Estimates, from a fitted model

For each compound: ML-estimated band-gap energy [electron-volts]; ML-estimated formation enthalpy [eV/atom]
CsHf0.24Mo1.76O6 | 3.18, -2.2
Zn1.94Cd1.06P2 | 1.06, -0.30
ZnZrN2 | 2.52, -1.2
Cu0.99Ni0.01Bi2O4 | 1.57, -1.2
Ge0.77Sn0.23Bi6S10 | 1.20, -0.36
Be0.22Zn0.78O | 3.95, -2.1
SbP3O9 | 5.24, -2.2
Sc2Ti2S2O13 | 3.49, -2.7
Cd3Bi2Br8O2 | 2.92, -1.0
hexagonal Cu0.1Mg0.9O (P6_3mc, No. 186) | 3.42, -2.9
Ga1.1Sb0.9Te0.03 | 0.69, -0.20
La0.56Y0.44H3 | 2.23, -0.62
InSb0.86As0.14 | 0.13, -0.16
Sr3Yb4O9 | 4.39, -3.5
monoclinic Fe2TaLaO6 (P2_1/c, No. 14) | 1.65, -2.7
AgYSe2 | 1.86, -1.4
P2Ni3Se8 | 1.17, -0.28
Ba2InBiTe5 (Cmc21) | 1.19, -1.1
Tb0.1Sc0.9TlSe2 | 0.98, -1.4
Ba0.4Ca0.6F2 | 10.71, -4.2
RbCo0.25Pt0.75Cl3 | 2.06, -1.4
Ge2.82Zr0.18Bi3O10.5 | 3.79, -1.7
Ru0.04Hf0.96GeTe4 (Cmc21) | 0.57, -0.55
Se0.94Te0.06 | 1.70, 0.02
SeS3 | 2.26, 0.00
La0.97Ba0.03P | 0.54, -1.7
RbSc(WO3)2 | 1.07, -2.5
Li1.884Ba0.0077Ni0.0307O | 4.00, -2.0
Rb2TeI1.2Br4.8 | 1.79, -1.1
Na2Gd2As2Se9 | 1.61, -1.0
K2SnCuSe4 | 1.49, -0.8
CdAg2GeSe4 | 1.42, -0.35